Rough figures, taken from calculations and perturbed at random

Task: estimate the approximate HSE06 result for Si substituting for Hf adjacent to Ca occupying one Hf site in monoclinic HfO2 (remark: the host may rearrange around Ca_Hf–Si_Hf(+1); a lower state of Ca_Hf–Si_Hf(+1) may be missing; the host may rearrange around Ca_Hf(0)).
Answer: complex binding energy for total charge +1 1.7 eV